Learned estimates of DFT results (not simulated directly)

* C17H18Cl2N2O (C2/c, no. 15): ML-r2SCAN+SOC r2SCAN gap with the coupling 3.41 eV
* Ba2GeSiAs4 (I-4, no. 82): ML-r2SCAN+SOC r2SCAN gap with the coupling 0.59 eV
* C12F17NO4S (P2_1, no. 4): ML-r2SCAN+SOC r2SCAN gap with the coupling 3.53 eV
* SrSnSi3O9 (P-6c2, no. 188): ML-r2SCAN+SOC r2SCAN gap with the coupling 4.71 eV
* DyMo2SbO9 (C2/c, no. 15): ML-r2SCAN+SOC (remark: 4f levels left out) r2SCAN gap with the coupling 3.35 eV
* TeH11C15SeF7 (I4_1/a, no. 88): ML-r2SCAN+SOC r2SCAN gap with the coupling 3.71 eV
* HfTiO4 (Cmmm, no. 65): ML-r2SCAN+SOC r2SCAN gap with the coupling 2.62 eV
* Sr3GeI2 (Fddd, no. 70): ML-r2SCAN+SOC r2SCAN gap with the coupling 0.60 eV
* Mn2La2MgTi3O12 (R-3m, no. 166): ML-r2SCAN+SOC r2SCAN gap with the coupling 1.33 eV
* TlC6OF5 (P4/mmm, no. 123): ML-r2SCAN+SOC r2SCAN gap with the coupling 3.13 eV
* C20H18Br4 (P-1): ML-r2SCAN+SOC r2SCAN gap with the coupling 2.92 eV
* Zn4HfAs4 (P4_2/nmc, no. 137): ML-r2SCAN+SOC r2SCAN gap with the coupling 0.68 eV
* C12H18Ag4Br4N4 (P-1, no. 2): ML-r2SCAN+SOC r2SCAN gap with the coupling 3.01 eV
* Sn24H18ClCu2KO8 (P-1, no. 2): ML-r2SCAN+SOC r2SCAN gap with the coupling 1.00 eV
* Mg3Te2Se (Imm2, no. 44): ML-r2SCAN+SOC r2SCAN gap with the coupling 2.73 eV
* K2CaN2O7 (P-1, no. 2): ML-r2SCAN+SOC r2SCAN gap with the coupling 4.23 eV